# Approximate values from a learned model (not simulated directly)

ML-r2SCAN shifted to the HSE06 gap predicts that the strontium lanthanum tin oxide SrLa2SnO6 (R3) has an onset of direct absorption at 1 per μm of 5.5 eV. ML-r²SCAN predicts that intermetallic Ca6LaY3Rh2 (C2/m) has a Debye temperature of 201 K. ML-r²SCAN gives Sr3V16AgP8 (Pm) a permittivity at 633 nm (ε1) of 3. ML-r2SCAN, against HSE06's band edges predicts that the N(i) defect in ordered Ga0.5Al0.5P (P-4m2) has a defect's deepest level, from the nearer band edge of 0.9 eV. ML-r²SCAN predicts that Gd3CoCBr3 (P21/m) has a daylight through a 10 nm film of 52 %. ML-r2SCAN+rVV10 predicts that WMoO3S (P-6m2) (at a temperature of 300 K) has a frequency below which heat is carried (50%) of 105 cm-1. ML-r2SCANh, of the electrons alone, at long wavelengths gives RbK2YbV2O8 (P-3m1) a refractive index of 1.7. ML-r2SCAN+U predicts that CaV4O4(AsO4)4 (P-1) has a longitudinal sound speed of 6.3 km/s. ML-r²SCAN predicts that Sr2Ca6Y4In3Ga (Fm-3m) has a unscreened plasma energy of free electrons of 1.6 eV. ML-r²SCAN gives intermetallic Cr4Pt3Cu (P4/mmm) a wavelength (dip in reflectance) of 570 nm. ML-r2SCAN with HSE06 band edges gives As vacancy in Mg2Ge2As3P (C2) (remark: further charges may be stable) a transition level below conduction band (0/-1) of 1.0 eV. ML-r²SCAN predicts that the lanthanum palladium telluride La4PdTe3 (P2/c) has a resistivity times mean free path of 55 ×10⁻¹⁶ Ω m².